## Co3Cu5O16 (space group Cm)
ML-r2SCAN+U results
hole mass: 4.9 m_e

## Mg2CsCl5 (space group P21/m, #11)
ML-DFT (r2SCAN) results
electronic part of the relative permittivity (ε_el): 2.63